Estimates, from a fitted model

ML-estimated volume per atom [Å³ per atom]:
HfTeS, 26.2
Rb₂BeCl₄, 28.6
rubidium hexafluorotitanate (Rb₂TiF₆), 16.41
VFeNiO₅, 11.31
Ti₉Nb₃Si₃Te₆Se₂, 19.43
Mn6Br2O11, 13.49
Ce2B5Os3, 13.03
Ni₂H₁₂P₂O₁₃ (P2₁/c, monoclinic), 8.27